Q: What does ML-DFT-HSE06 give for Bi₂Al₉Sb₉ (space group #160)?
A: The predicted band gap is 0.86 eV.

Task: estimate the ML-DFT-HSE06 result for RuZnAcSrO₆ (space group #143).
Answer: predicted band gap 2.69 eV